Surrogate-model predictions

Pt (001) in contact with GaN (112̄0) / surrogate r²SCAN+rVV10 (remark: this method failed its lab check) / W_sep: 2.56 J m⁻²
Pb (111) in contact with YSi (010) / surrogate r²SCAN+rVV10 (remark: this method has passed no lab check, and failed one on pairs that react) / W_sep: 1.35 J m⁻²
MgI₂ (0001) (P3̄m1) covered by SiC (110) (F4̄3m) / surrogate r²SCAN+rVV10 / W_sep: 0.27 J m⁻²
HfW₂ (110) (Fd3̄m) covered by V₆Si₅ (011) (Ibam) / surrogate r²SCAN+rVV10 / W_sep: 4.82 J m⁻²
ZnSe (110) (F4̄3m) covered by BaNb₄O₆ (001) (P4/mmm) / surrogate r²SCAN+rVV10 (remark: this method failed a lab check: work of separation) / W_sep: 0.64 J m⁻²
AlP (111)A (F4̄3m) covered by Mg₂Si (111) (Fm3̄m) / surrogate r²SCAN+rVV10 / W_sep: 1.3 J m⁻²
Pm-3m CuAu3(100) on I4/mcm Zr2Ni(101) / surrogate r²SCAN+rVV10 / W_sep: 3.83 J m⁻²
K (100) (Im3̄m) covered by RuB₂ (110) (Pmmn) / surrogate r²SCAN+rVV10 / W_sep: 1.35 J m⁻²
Ga₂Te₅ (101) (I4/m) covered by ScGe (111) (Cmcm) / surrogate r²SCAN+rVV10 (remark: this method failed a lab check: work of separation) / W_sep: 1.02 J m⁻²
ScRh₃ (110) (Pm3̄m) covered by Co (100) (Fm3̄m) / surrogate r²SCAN+rVV10 / W_sep: 3.83 J m⁻²
Hf₅Ge₃ (101̄0) (P6₃/mcm) covered by TiIr₃ (110) (Pm3̄m) / surrogate r²SCAN+rVV10 / W_sep: 5.71 J m⁻²
Pnma Ru2Si(100) on Pm-3m LaCd(110) / surrogate r²SCAN+rVV10 / W_sep: 3.64 J m⁻²
ZrO₂ (110) (P2₁/c) covered by NdTe (100) (Fm3̄m) / surrogate r²SCAN+rVV10 (remark: this method failed a lab check: work of separation) / W_sep: 1 J m⁻²
Sr₂Nb₅O₉ (001) (P4/mmm) covered by Fe₂B (101) (I4/mcm) / surrogate r²SCAN+rVV10 / W_sep: 2.03 J m⁻²
Tm (0001) (P6₃/mmc) covered by PtTe (0001) (R3̄m) / surrogate r²SCAN+rVV10 / W_sep: 2.5 J m⁻²
P-3m1 Ni2In3(01-11) on P-6m2 InSe(0001) / surrogate r²SCAN+rVV10 (remark: this method failed a lab check: work of separation) / W_sep: 0.45 J m⁻²
MgSiAs₂ (100) (I4̄2d) covered by SrMg (110) (Pm3̄m) / surrogate r²SCAN+rVV10 (remark: this method failed a lab check: work of separation) / W_sep: 1.85 J m⁻²
CaNb₂O₆ (100) (Pbcn) covered by AlN (101̄0) (P6₃mc) / surrogate r²SCAN+rVV10 / W_sep: 1.1 J m⁻²
SrIn₂P₂ (101̄0) (P6₃/mmc) covered by MnPt (110) (P4/mmm) / surrogate r²SCAN+rVV10 (remark: this method failed a lab check: work of separation) / W_sep: 1.76 J m⁻²
Pd₄Se (001) (P4̄2₁c) covered by NbSb₂ (201̄) (C2/m) / surrogate r²SCAN+rVV10 / W_sep: 2.83 J m⁻²
Cu (001) in contact with tungsten carbide-structured TaN (101̄0) / surrogate r²SCAN+rVV10 (remark: this method has passed no lab check, and failed one on pairs that react) / W_sep: 2.13 J m⁻²
RbHoO₂ (101̄1) (R3̄m) covered by NbAs (001) (I4₁md) / surrogate r²SCAN+rVV10 (remark: this method failed a lab check: work of separation) / W_sep: 1.37 J m⁻²
I4/mcm Ni2B(211) on Pm-3m HoHg(110) / surrogate r²SCAN+rVV10 / W_sep: 3.2 J m⁻²
SiSe₂ (010) (Ibam) covered by SrMg₂N₂ (0001) (P3̄m1) / surrogate r²SCAN+rVV10 / W_sep: 0.28 J m⁻²